Estimates, from a fitted model

For each compound: ML-estimated fundamental gap [eV]; ML-estimated static dielectric constant
Ho<sub>3</sub>InS<sub>6</sub>: 2.15 16
CuSbSe<sub>1.94</sub>S<sub>0.06</sub>F<sub>6</sub>: 2.07 9
Ag0.97Rb0.03Nb3Se2O12: 3.05 29
Cs<sub>4</sub>Fe<sub>2</sub>O<sub>5</sub>: 2.57 11
Ga<sub>1.84</sub>Fe<sub>0.16</sub>O<sub>3</sub>: 3.92 13
Nb<sub>7</sub>Cu<sub>3</sub>O<sub>19</sub>: 1.70 29
Mg0.26Be0.74S [F-43m]: 4.35 7.2
PrCrO2.51Cs0.49: 1.79 19
Ba4ZnGe2O5: 1.52 17
RbEuBr3: 2.96 6.4
K<sub>3</sub>Si(OH)S<sub>3</sub>·H<sub>2</sub>O: 4.45 6.5
RbLiWO4: 5.34 5.7
CoNa2S4Si0.75Sn0.25: 2.06 9
Hg<sub>0.92</sub>Cd<sub>0.08</sub>Te: 0.16 21
Ca<sub>8</sub>VSb<sub>2</sub>N<sub>5</sub>: 1.22 17
GaC<sub>0.0001</sub>N<sub>0.9999</sub>: 3.37 9
Ca<sub>1.75</sub>Sr<sub>0.25</sub>FeOsO<sub>6</sub>: 1.16 24
SnTiS<sub>3</sub>: 0.80 36
RbSmCdS<sub>3</sub>: 3.07 11
ZnH<sub>4</sub>NCl<sub>3</sub> [P4/mmm]: 5.82 6.0
PtSe: 0.76 15
Si0.6RuGe0.4: 0.23 48
NiO<sub>0.94</sub>F<sub>0.06</sub>: 3.84 12
La<sub>2</sub>H<sub>22</sub>C<sub>8</sub>I<sub>8</sub>N<sub>2</sub>O: 2.71 5.1